# A fitted model's guesses for known or invented materials

Crystal	Symmetry	Case	Method	Enthalpy of solution from the pure element [eV]
body-centered cubic Nb	-	dilute-limit Mg incorporation	ML-DFT-r2SCAN	0.7
hexagonal Hf	P6₃/mmc	dilute-limit Fe incorporation	ML-DFT-r2SCAN	1.1
Os	Im-3m	dilute Sr solute	ML-DFT-r2SCAN	5.4
Pd	P63/mmc	dilute Al solute	ML-DFT-r2SCAN	-2.7